# Neural-network predictions for known or invented materials (not calculations)

Crystal & Space group & Case & Method & Remark & Result \\
\hline
CaHfPdPt & F4̄3m & - & ML-r²SCAN & - & energy of cohesion 5.4 eV per atom \\
Sr₄In₂Ag₈Sb₂Au₁₅ & Pmm2 & - & ML-r²SCAN & - & imaginary part of the dielectric constant due to interband transitions at 1.5 eV 23 \\
C6Li12MnO14P2 & P-1 & - & ML-HSE06 & - & optical refractive index 1.60 \\
PrTbYb₂S₆ & P2₁/m & - & ML-r²SCAN+rVV10 & 4f levels left out & predicted Eg^SOC 0.0 eV \\
La9Al5S21 & R3 & - & ML-r²SCAN + spin-orbit coupling & - & spin-splitting coefficient αVB 0.076 eV Å \\
Mg₃Cu₆Si₄O₁₇ & C2/m & - & ML-r²SCANh & - & volume per atom 11 Å^3/atom \\
GdAl₄B₄ & I4₁/acd & - & ML-r²SCAN & - & P-wave velocity VP 7.8 km s⁻¹ \\
SnMoO₄ & Aea2 & - & ML-r²SCAN+U & - & separation of the two highest valence bands in the VBM spin channel 0.48 eV \\
AgTlRuF₆ & I4̄m2 & - & ML-r²SCAN shifted to the HSE06 gap & - & optical constant n at 589 nm 1.8 \\
Np2O5 & C2/c & - & ML-r²SCAN shifted to the HSE06 gap & - & predicted onset energy in excess of the band gap Eg 0.18 eV \\
CuMgSn₂As₄ & I4̄ & Hᵢ, under the most favorable growth conditions for the defect & ML-r²SCAN with HSE06 band edges & further charges may be stable & formation energy in the +1 charge state with the Fermi level at the valence band maximum 0.9 eV \\
CeAgSeS & P3̄m1 & - & ML-r²SCAN+rVV10 & - & volume per atom 25 Å^3/atom \\
Fe₈Ti₃O₁₈ & C2/m & - & ML-r²SCAN+U+rVV10 & - & lowest energy among non-FM spin configurations, referenced to FM -221 meV per magnetic atom \\
La₂Pt₄PdGe₃ & P4̄m2 & - & ML-r²SCAN & probably metallic, and in good metals electrons carry most of the heat & lower limit of lattice thermal conductivity 0.49 W/mK \\
Ba₂Si₂As₃P & C2 & Si_As & ML-r²SCAN, against HSE06's band edges & - & ionisation energy of the defect's deepest level with respect to the closer band edge 0.5 eV \\
DyNbCrO₅ & P1̄ & - & ML-r²SCAN & 4f moments left out & highest magnetic moment on any atom 2.8 μ_B \\
Mg₃Fe₃Ge₂BO₁₂ & P1̄ & - & ML-r²SCAN+rVV10 shifted to the HSE06 gap & - & ideal solar cell efficiency η (thickness L = 0.5 μm, direct absorption) 6 % \\
film of Y(0001) on ZrC(001) & - & - & ML-r²SCAN+rVV10 & - & interface spacing 2.3 Å \\
Y₃NiAlSe₇ & P6₃ & - & ML-r²SCAN & - & separation of the two highest valence bands in the VBM spin channel 0.00 eV \\
ZnGa₃As & P1̄ & - & ML-r²SCAN & probably metallic, and in good metals electrons carry most of the heat & lower limit of lattice thermal conductivity 0.62 W/mK \\
BeSi₂Ag₂Sb₄Te₁₁ & I4̄2m & T = 300 K & ML-r²SCAN+rVV10 & - & cutoff frequency for 50% of the phonon heat transport 21 cm^-1 \\
RhAg₂ & P4/nmm & - & ML-r²SCAN & - & absorptive part ε2 of the interband dielectric function averaged from 800 to 2500 nm 58 \\
VOF3 & P1 & - & ML-r²SCAN+rVV10 and r²SCAN & - & polaron mass for electrons 14 m0 \\
Sr₂BiRuO₆ & R3̄ & - & ML-r²SCAN & - & electron DOS effective mass 2.2 m0 \\
Ti₃Ta₈Al & R3m & - & ML-r²SCAN & - & volume per atom 18 Å^3/atom \\
LaCoAs2 & P4/nmm & - & ML-PBEsol & - & highest magnetic moment on any atom 0.5 μ_B \\
Tl₂TcBr₄F₂ & Cm & - & ML-r²SCAN+rVV10 shifted to the HSE06 gap & - & ideal solar cell efficiency η (thickness L = 0.5 μm, direct absorption) 8 % \\
Nb3O2 & I4/mmm & - & ML-r²SCAN+rVV10 & - & volumetric mass density 7.8 g/cm³ \\
Ho₆MnGe₇Pd₄ & Pmc2₁ & - & ML-r²SCAN & 4f moments left out & log-log slope of magnetic moment versus volume 0.6 \\
MnZnPd₂F₈ & C2/m & - & ML-r²SCAN+U & - & vibrational free energy at 1000 K -309 meV per atom \\
Hf3Pd4In & I4/mmm & - & ML-r²SCAN & - & absorption cross section per unit volume of a small sphere in water from 400 to 700 nm 20 μm²/μm³ \\
Sr₂IrAuSn₄ & Amm2 & - & ML-r²SCAN & - & average sound speed v_avg 1.9 km s⁻¹ \\